A fitted model's guesses

We ran ML-r²SCAN+rVV10 on C12H16Cl2N2Na2O7S2 [C2] and found that its highest LO phonon frequency at Γ is 3557 cm^-1.

We ran ML-DFT (r2SCAN) on LaPtSbO6 [P312, no. 149] and found that its highest LO phonon frequency at Γ is 687 cm^-1.

When MgCl2 [R-3m, no. 166] is calculated with ML-r²SCAN+U+rVV10, the highest LO phonon frequency at Γ is 398 cm^-1.

We ran ML-r²SCAN+U on Mg2CoGe2B2O10 [Pnma, no. 62] and found that its highest LO phonon frequency at Γ is 1218 cm^-1.

When CuGa2Cr3Se8 [R3m] is calculated with ML-DFT (r2SCAN), the highest LO phonon frequency at Γ is 296 cm^-1.

We ran ML-r²SCAN+U on TeVO5 [P4_2/mnm, no. 136] and found that its highest LO phonon frequency at Γ is 887 cm^-1.

When ZnCoBi4O8 [P1] is calculated with ML-r²SCAN+U, the highest LO phonon frequency at Γ is 637 cm^-1.

We ran ML-DFT (r2SCAN) on ZnCdCu4P4O16 [P1, no. 1] and found that its highest LO phonon frequency at Γ is 1182 cm^-1.

We ran ML-r²SCAN+U on MnVO3 [P-1, no. 2] and found that its highest LO phonon frequency at Γ is 739 cm^-1.

When AgCd2GaS4 [I-42m, no. 121] is calculated with ML-DFT (r2SCAN), the highest LO phonon frequency at Γ is 362 cm^-1.

When okayamalite (Ca2SiB2O7) is calculated with ML-DFT (r2SCAN), the highest LO phonon frequency at Γ is 1277 cm^-1.

When Mg2UO2(PO4)2 [P-1] is calculated with ML-DFT (r2SCAN), the highest LO phonon frequency at Γ is 1242 cm^-1.

We ran ML-r²SCAN+U on LaGaO3 [Pnma] and found that its highest LO phonon frequency at Γ is 685 cm^-1.

When Sr3MgThN4 [Pnna] is calculated with ML-DFT (r2SCAN), the highest LO phonon frequency at Γ is 595 cm^-1.

When Sr5CaSe6 [C2/m] is calculated with ML-r²SCAN+rVV10, the highest LO phonon frequency at Γ is 222 cm^-1.

When Ca2InAlSe4 [I-4] is calculated with ML-r²SCAN+rVV10, the highest LO phonon frequency at Γ is 374 cm^-1.

When RbLiF2 [C2/c, no. 15] is calculated with ML-DFT (r2SCAN), the highest LO phonon frequency at Γ is 636 cm^-1.

When Be2Nb4V3CuO20 [P-31m, no. 162] is calculated with ML-DFT (r2SCAN), the highest LO phonon frequency at Γ is 1021 cm^-1.

We ran ML-DFT (r2SCAN) on Eu3C3Se [P-6m2, no. 187] and found that its highest LO phonon frequency at Γ is 1576 cm^-1.

When KNb(AsO4)2 [C2/c] is calculated with ML-DFT (r2SCAN), the highest LO phonon frequency at Γ is 1027 cm^-1.

When Ba10SO16 [I41/a] is calculated with ML-DFT (r2SCAN), the highest LO phonon frequency at Γ is 889 cm^-1.

We ran ML-DFT (r2SCAN) on CaP2O6 [C2/c, no. 15] and found that its highest LO phonon frequency at Γ is 1331 cm^-1.

When Cu2Al2SeS3 [C2, no. 5] is calculated with ML-DFT (r2SCAN), the highest LO phonon frequency at Γ is 486 cm^-1.

When CeYPaO6 [P3m1, no. 156] is calculated with ML-DFT (r2SCAN), the highest LO phonon frequency at Γ is 653 cm^-1.

We ran ML-DFT (r2SCAN) on VAgGe [F-43m, no. 216] and found that its highest LO phonon frequency at Γ is 266 cm^-1.

When Rb2WCl6 [C2/m, no. 12] is calculated with ML-r²SCAN+U+rVV10, the highest LO phonon frequency at Γ is 344 cm^-1.

When HgS2O7 [P2_1/c, no. 14] is calculated with ML-DFT (r2SCAN), the highest LO phonon frequency at Γ is 1349 cm^-1.

We ran ML-DFT (r2SCAN) on Mn3BeSe4 [I-42m, no. 121] and found that its highest LO phonon frequency at Γ is 458 cm^-1.

We ran ML-DFT (r2SCAN) on ZnBi2O6 [P-31m, no. 162] and found that its highest LO phonon frequency at Γ is 590 cm^-1.

When SrAg(GaO4)2 [P-1, no. 2] is calculated with ML-DFT (r2SCAN), the highest LO phonon frequency at Γ is 973 cm^-1.

We ran ML-r²SCAN+U on YBiMg6O9 [P-1, no. 2] and found that its highest LO phonon frequency at Γ is 680 cm^-1.

When Cs(NH3)2NH2 [C222_1, no. 20] is calculated with ML-r²SCAN+rVV10, the highest LO phonon frequency at Γ is 3693 cm^-1.